| formula | symmetry | system | method | remark | result |
|---|---|---|---|---|---|
| NiAsSi | Pmn21 | - | ML-r2SCAN | - | bulk modulus K 137 GPa |
| Mo | P63/mmc | dilute Zn solute | ML-r2SCAN | - | solution enthalpy referenced to the pure solute element 0.42 eV |
| VNi₃–ZnO(101̄0) interface | - | - | ML-r2SCAN with HSE06 band edges | this method failed a lab check | electron injection barrier -0.17 eV |
| ordered Mg₀.₅Cd₀.₅GeO₃ | P3m1, #156 | (101̄2) surface plane | ML-r2SCAN | - | E_vac − E_VBM 6.96 eV |